Zr-Nb-Re compound ZrNb2Re3 (space group P-3m1); ML-r²SCAN; formation energy from the elements -0.35 eV per atom